Formula, Space group, Case, Functional, Result
Ge3Hg3S4Se8Sr3, "Ama2, no. 40", temperature: 300, ML-r²SCAN+rVV10, "lattice contribution to the thermal conductivity at 300 K (directional average, single isotope per element, r2SCAN + BTE) 0.41 W/(m K)"
AgAs3H2O9, "P-1, no. 2", at 300 kelvin, ML-r²SCAN, κ_lat without phonon-isotope scattering 1.43 W/(m K)
ZnCo3Ge4B8O24, P63/mmc, at 300 K, ML-r²SCAN, κ_lat without phonon-isotope scattering 9.0 W/(m K)
mercury thiogallate, "I-4, no. 82", at 300 kelvin, ML-r²SCAN, κ_lat without phonon-isotope scattering 2.52 W/(m K)